Y6BiSb2Te3 [C2/m, no. 12] by ML-r²SCAN+rVV10 => ΔEf -1.49 eV per atom